Machine-learning estimates, not calculations

surrogate r2SCAN+rVV10 run on NaCl-type InTe(100) on cubic antiperovskite K3OI(110) (remark: this method failed a lab check: work of separation) finished: work of separation = 0.29 J/m²
surrogate r2SCAN+rVV10 run on La(111) on a molybdenum disilicide-type MoSi2(101) substrate (remark: this method has passed no lab check, and failed one on pairs that react) finished: work of separation = 3.15 J/m²
surrogate r2SCAN+rVV10 run on hexagonal Tm(10-11) on cubic PdCu3(110) finished: work of separation = 3.74 J/m²
surrogate r2SCAN+rVV10 run on hexagonal VB2(10-11) on tetragonal MnF2(100) (remark: this method failed a lab check: work of separation) finished: work of separation = 0.94 J/m²
surrogate r2SCAN+rVV10 run on tetragonal TaRu(101) on cubic BaF2(110) (remark: this method failed a lab check: work of separation) finished: work of separation = 1.54 J/m²
surrogate r2SCAN+rVV10 run on orthorhombic CaCl2(010) on cubic ScNiSb(110) finished: work of separation = 1.18 J/m²
surrogate r2SCAN+rVV10 run on cubic LaRh2(100) on cubic AuZn(111) finished: work of separation = 2.98 J/m²
surrogate r2SCAN+rVV10 run on hexagonal YSi2(11-20) on cubic LaPb3(110) finished: work of separation = 1.44 J/m²
surrogate r2SCAN+rVV10 run on R32 Ni3S2(01-12) on Cmcm HfSi2(021) finished: work of separation = 2.86 J/m²
surrogate r2SCAN+rVV10 run on hexagonal LaSeF(0001) on orthorhombic CaSO4(100) finished: work of separation = 0.48 J/m²
surrogate r2SCAN+rVV10 run on orthorhombic Zr2Se(010) on hexagonal Re(0001) finished: work of separation = 3.6 J/m²
surrogate r2SCAN+rVV10 run on cubic ZnTe(100) on trigonal MgCl2(0001) finished: work of separation = 0.17 J/m²
surrogate r2SCAN+rVV10 run on orthorhombic ZnSb(100) on C54 RuAl2(101) finished: work of separation = 1.63 J/m²
surrogate r2SCAN+rVV10 run on cubic CoAl(111) on tetragonal BaTiO3(100) (remark: this method failed a lab check: work of separation) finished: work of separation = 2.42 J/m²
surrogate r2SCAN+rVV10 run on chalcopyrite CaGeN2(001) on tetragonal ThOS(001) finished: work of separation = 1.37 J/m²
surrogate r2SCAN+rVV10 run on Ir(001) on PbF2(111) (fluorite structure) (remark: this method failed a lab check: a work of adhesion's change between two substrates) finished: work of separation = 1.03 J/m²